Properties predicted by machine learning for possibly hypothetical materials

Within ML-evGW0, Ra3Sc4O9 [R3] is found to have an estimated band gap of 5.6 eV.

GaInSe3 [P2/m] was studied in ML-HSE06, where its estimated band gap equals 1.7 eV.

C14H7F4NO [P-1] was studied in ML-HSE06, where its estimated band gap equals 3.3 eV.

ZrNpB12O24 [Cmm2] was studied in ML-HSE06, where its estimated band gap equals 3.3 eV.

Within ML-HSE06, FrBeZn3Cr5S12 [Amm2] is found to have an estimated band gap of 2.2 eV.

WTeS6 [Imma] was studied in ML-HSE06, where its estimated band gap equals 0.6 eV.

Within ML-HSE06, K2IrBr5·H2O [Pnma] is found to have an estimated band gap of 3.0 eV.

Within ML-HSE06, ScHfS3 [R3c] is found to have an estimated band gap of 0.0 eV.

Within ML-HSEsol, MgCa2S3 [Imm2] is found to have an estimated band gap of 3.5 eV.

HgZnSb2 [P21/c] was studied in ML-HSE06, where its estimated band gap equals 0.4 eV.

Within ML-HSE06, Na23Zr8O32 [Cm] is found to have an estimated band gap of 2.2 eV.

Within ML-GW (G₀W₀@r2SCAN), VAsO4 [Cmcm] is found to have an estimated band gap of 2.5 eV.

C11H17N3O3 [Pc] was studied in ML-HSEsol, where its estimated band gap equals 4.4 eV.

Pb12H12CoN2O6Nb2 [P-1] was studied in ML-HSE06, where its estimated band gap equals 0.9 eV.

Pb7Tb16CrTe16Se16 [C2] was studied in ML-HSEsol (remark: 4f levels left out), where its estimated band gap equals 1.2 eV.

Cu2MgGeO4 [C2/m] was studied in ML-HSE06, where its estimated band gap equals 2.4 eV.